At the ML-DFT (r2SCAN) level, BiGaLi$_{14}$O$_{12}$ [R3, rhombohedral] shows a m$_h$* of 5.6 mₑ. According to ML-r2SCAN+rVV10 with HSE06 band edges, magnesium(10$\bar{1}$0)/single-layer tungsten disulfide (remark: this method failed a lab check) has an n-SBH of 0.39 eV. At the ML-r2SCAN+rVV10 level, monolayer SnS2 on TiN(110) shows an ideal work of separation (unrelaxed) of 4.40 J/m^2. At the ML-r2SCAN+rVV10 level, a neutral V$_\text{Ag}$ center in Ag$_2$GaS$_3$ [Cc, monoclinic] (Ag-rich) shows a formation enthalpy of 1.28 eV. At the ML-hybrid DFT (HSE06) level, the orthorhombic Ca4Ga5GeKS14(021) surface [Cmc21, no. 36] (from the bulk band edges) shows an ionisation energy of 6.49 eV. According to ML-r2SCAN+rVV10 on a learned potential's paths, Se vacancy (V$_\text{Se}$) diffusion in Ru$_3$Se$_4$ [C2/m, monoclinic] (path: the easiest) has a migration energy barrier of 1.66 eV. At the ML-HSE06 + spin-orbit coupling level, a Zn$_{0.5}$Mg$_{0.5}$S$_{0.625}$Se$_{0.375}$/gallium arsenide heterostructure, pseudomorphic on In$_{0.43}$Ga$_{0.57}$As(001) (remark: this method failed a lab check) shows a band offset CBM(GaAs) − CBM(Zn$_{0.5}$Mg$_{0.5}$S$_{0.625}$Se$_{0.375}$) of -0.54 eV. According to ML-r2SCAN+rVV10, titanium strontium silicon oxide glass (Sr/(Ti+Sr+Si) = 0.28, Si/(Ti+Sr+Si) = 0.28) (remark: a learned potential made the glass) has an energy of formation ΔE$_f$ of -3.28 eV/atom.